Estimated by a model fitted to DFT

| compound | method | remark | work of separation [J/m^2] |
|---|---|---|---|
| Fm-3m DyH2(111) on Cmcm FeAl6(001) | surrogate r2SCAN+rVV10 | - | 1.8 |
| Rh(111)/NiSi(210) (MnP type) interface | surrogate r2SCAN+rVV10 | this method has passed no lab check, and failed one on pairs that react | 4.2 |
| film of Mo₃Al₂C(110) on Co₂FeAl(110) | surrogate r2SCAN+rVV10 | - | 3.8 |
| I41/amd SrCu2O2(101) on P3121 GaPO4(0001) | surrogate r2SCAN+rVV10 | - | 2 |
| Zn(0001) on WSi-ended W5Si3(110) (W5Si3 structure) | surrogate r2SCAN+rVV10 | this method has passed no lab check, and failed one on pairs that react | 3.1 |
| R-3m Ti5Al2C3(0001) on Fm-3m SrF2(111) | surrogate r2SCAN+rVV10 | this method failed a lab check: work of separation | 0.9 |
| film of hexagonal C(0001) on InGaAs₂(100) [zincblende (110)] | surrogate r2SCAN+rVV10 | this method failed a lab check: work of separation | 0.3 |
| film of Pt₂Si(101) on NdCd(111) | surrogate r2SCAN+rVV10 | - | 3 |